ML estimates for real and hypothetical materials (not first-principles results).

With ML-r2SCAN meta-GGA, we obtain for a-Si36As15Te49 (at.%) (remark: a learned potential made the glass) a static relative permittivity ε_r of 12.5.
Calculations on the (100) facet of nickel diantimonide (NiSb2) in P21/c, #14 with ML-r2SCAN meta-GGA yield a work function Φ of 4.60 eV.
With ML-r2SCAN with HSE06 band edges, we obtain for a film of HfNi2Si2 on Si(110) (remark: this method failed a lab check) an electron injection barrier of 0.51 eV.
With ML-r2SCAN meta-GGA, we obtain for GaTaW8Se3S15 in P-3m1, #164 a bulk modulus of 38.6 GPa.
Calculations on Ni(111) bonded to CeO2(111) with ML-r2SCAN+rVV10 with HSE06 band edges yield an electron injection barrier of 0.81 eV.
With ML-r2SCAN+rVV10, we obtain for a-Ti0.63Si0.33B0.04O1.251N0.486 (remark: a learned potential made the glass) a modulus of elasticity of 128 GPa.
Calculations on a-Ge55Sb23Te22 (at.%) with ML-r2SCAN with HSE06's shift (remark: a learned potential made the glass; this method failed a lab check) yield a predicted Tauc gap of 0.27 eV.
Calculations on the (001) facet of titanium(IV) oxide (TiO2) in Pbca, #61 with ML-r2SCAN meta-GGA yield a surface energy per unit area of 1.12 J/m2.
With ML-r2SCAN meta-GGA, we obtain for V6PSe5 in C2/m, #12 a heat of formation of -1.04 eV atom⁻¹.
With ML-r2SCAN+U, we obtain for Cu2TiO3 in Pccm, #49 a bulk modulus of 90 GPa.
With ML-r2SCAN+rVV10, we obtain for Cr(110) bonded to ZrC(110) (remark: this method failed a lab check) an interfacial cleavage energy of 4.35 J/m2.
Calculations on the (10-10) facet of Sr22W9O49 in P31c, #159 with ML-r2SCAN+rVV10 yield a surface energy per unit area of 0.98 J/m2.
With ML-r2SCAN+rVV10, we obtain for a-Ge3Se97 (at.%) (remark: a learned potential made the glass) a volumetric mass density of 4.18 g cm⁻³.
With ML-r2SCAN meta-GGA, we obtain for the (201) facet of SrLiAlCl6 in Pnma, #62 an ionisation energy of 7.58 eV.
With ML-r2SCAN with HSE06 band edges, we obtain for a germanium dopant on a thallium site in defect pyrochlore thallium metaniobate (optimal growth conditions for forming the defect) (remark: further charges may be stable) a formation energy for E_F in the middle of the band gap of 1.11 eV.
With ML-r2SCAN+rVV10 with HSE06 band edges, we obtain for a magnesium dopant on a gallium site in ordered In0.875Ga0.125P in F-43m, #216 (remark: further charges may be stable) a (+/0) CTL above the VBM of 0.01 eV.